Estimated by a model fitted to DFT

Task: estimate the ML-HSE06 hybrid DFT result for a nearest-neighbor C_N–Mn_i pair in h-BN (P6_3/mmc, hexagonal) (remark: shallow levels aren't counted).
Answer: acceptor ionization energy (0/-1) 5.5 eV

Task: estimate the estimated HSE06 hybrid DFT result for a nearest-neighbor B_La–Ca_Al pair in rhombohedral LaAlO3 (R-3c, rhombohedral) (remark: shallow levels aren't counted).
Answer: acceptor ionization energy (0/-1) 1.03 eV

Q: What does estimated HSE06 hybrid DFT give for a nearest-neighbor Sr_Zr–V_Hf pair in HfZrO4 (Pc, monoclinic) (an ordered alloy) (remark: shallow levels aren't counted)?
A: The (-2/-4) charge transition level above the VBM is 2.09 eV.

Q: What does ML-HSE06 hybrid DFT give for a nearest-neighbor Nb_Zr–Ti_Zr pair in zircon-type ZrSiO4 (remark: shallow levels aren't counted)?
A: The (+1/0) charge transition level above the VBM is 3.59 eV.

Task: estimate the estimated HSE06 hybrid DFT result for a nearest-neighbor Te_O–C_i pair in zircon-type HfSiO4 (remark: shallow levels aren't counted).
Answer: acceptor ionization energy (0/-1) 4.71 eV

Task: estimate the ML-estimated HSE06 hybrid DFT result for Lu on Si's site next to a vacancy of Si in alpha-quartz SiO2 (P3221) (remark: shallow levels aren't counted).
Answer: (+1/0) charge transition level above the VBM 1.23 eV

Q: What does ML-estimated HSE06 hybrid DFT give for a nearest-neighbor Cl_C–S_C pair in 3C-SiC (F-43m, cubic) (remark: shallow levels aren't counted)?
A: The (+5/+4) charge transition level above the VBM is 0.67 eV.

Q: What does ML-predicted HSE06 hybrid DFT give for Na on Ga's site next to interstitial H in wurtzite GaN (P63mc) (remark: shallow levels aren't counted)?
A: The acceptor ionization energy (0/-1) is 0.65 eV.

Task: estimate the ML-estimated HSE06 hybrid DFT result for Ga on Al's site next to Se on N's site in wurtzite AlN (P63mc) (remark: shallow levels aren't counted).
Answer: (+1/0) charge transition level above the VBM 5.12 eV

Task: estimate the surrogate HSE06 hybrid DFT result for a nearest-neighbor N_i–Na_i pair in monoclinic HfO2 (remark: shallow levels aren't counted).
Answer: (0/-2) charge transition level above the VBM 3.47 eV

Q: What does ML-HSE06 hybrid DFT give for a nearest-neighbor Ge_Si–P_Si pair in beta-Si3N4 (P6_3/m, hexagonal) (remark: shallow levels aren't counted)?
A: The (+1/-1) charge transition level above the VBM is 3.9 eV.

Q: What does ML-estimated HSE06 hybrid DFT give for a nearest-neighbor Si_Al–Ta_Al pair in α-Al2O3 (remark: shallow levels aren't counted)?
A: The acceptor ionization energy (0/-1) is 6.55 eV.